According to ML-HSE, a tetragonal Al2SeO6(110) slab in P4_2/mnm (from the bulk band edges) has an ionization potential of 9.53 eV.
According to ML-HSE, a hexagonal La3AgGeSe7(11-20) slab in P6_3 (from the bulk band edges) has an ionization potential of 4.98 eV.
According to ML-r²SCAN, a monoclinic Sr2BiTaO6(10-1) slab in P2_1/c (from the bulk band edges) has an ionization potential of 5.09 eV.
According to ML-r²SCAN, the (010) surface of Ca2TaN3 in Cmce (from the bulk band edges) has an ionization potential of 3.02 eV.
At the ML-r2SCAN+rVV10 level, the (11-20) surface of HgBe4Te4Se in R3m (from the bulk band edges) shows an ionization potential of 5.08 eV.
At the ML-r²SCAN level, a (010)-oriented surface of triclinic BiMgO(AsO4) in P-1 (from the bulk band edges) shows an ionization potential of 7.81 eV.
At the ML-r²SCAN level, the (0001) surface of Bi2HgTe4 in R-3m (from the bulk band edges) shows an ionization potential of 5.15 eV.
According to ML-r2SCAN+rVV10, a rhombohedral Ba2AgP(0001) slab in R-3m (from the bulk band edges) has an ionization potential of 3.48 eV.
At the ML-HSE level, a rhombohedral KFeO2(01-12) slab in R-3m (from the bulk band edges) shows an ionization potential of 4.40 eV.
According to ML-r2SCAN+U, a monoclinic Na3Sc2AsO6(131) slab in C2/m (from the bulk band edges) has an ionization potential of 4.45 eV.
According to ML-HSE, a rhombohedral CaZnO2(11-20) slab in R-3m (from the bulk band edges) has an ionization potential of 5.24 eV.
According to ML-r²SCAN, the (101) surface of SrCoO2 in Pnma (from the bulk band edges) has an ionization potential of 3.31 eV.
At the ML-HSE level, a trigonal Fr2TcF6(01-11) slab in P-3m1 (from the bulk band edges) shows an ionization potential of 7.29 eV.
At the ML-HSE level, a rhombohedral Ba2SeTe(10-17) slab in R-3m (from the bulk band edges) shows an ionization potential of 4.88 eV.
According to ML-HSE, an orthorhombic CaTa2O6(001) slab in Pmma (from the bulk band edges) has an ionization potential of 8.09 eV.
According to ML-r2SCAN+rVV10, a monoclinic BiIn2AlS6(20-1) slab in P2_1/m (from the bulk band edges) has an ionization potential of 6.34 eV.
At the ML-r²SCAN level, a rhombohedral TmAlO3(11-20) slab in R-3c (from the bulk band edges) (remark: 4f levels left out) shows an ionization potential of 7.29 eV.
At the ML-HSE level, the (113) surface of RbY(TeO3)Cl2 in P-1 (from the bulk band edges) shows an ionization potential of 7.62 eV.
At the ML-HSE level, a tetragonal Ca4SnS5(101) slab in I4/mmm (from the bulk band edges) shows an ionization potential of 4.10 eV.
At the ML-r2SCAN+rVV10 level, an orthorhombic Mg2InAsSe5(100) slab in Cmc2_1 (from the bulk band edges) shows an ionization potential of 5.52 eV.
According to ML-HSE, the (110) surface of CaCe2S2F4 in I4/mmm (from the bulk band edges) has an ionization potential of 4.81 eV.
At the ML-r2SCAN+rVV10 level, a monoclinic K4In3AlP4(110) slab in Pm (from the bulk band edges) shows an ionization potential of 3.05 eV.
According to ML-HSE, a monoclinic C10H5Cl4NS2(100) slab in P2_1 (from the bulk band edges) has an ionization potential of 6.01 eV.
At the ML-r²SCAN level, the (0001) surface of LuZnHfN3 in P63mc (from the bulk band edges) shows an ionization potential of 4.13 eV.